Surrogate-model predictions

{"formula": "ferroelectric orthorhombic hafnium oxide", "case": "Cd_Hf–Be_Hf pair", "xc": "ML-estimated HSE06", "binding energy (positive if they attract) (Be_Hf(-2) + Cd_Hf(-2) → Be_Hf–Cd_Hf(-4)) [eV]": -0.3}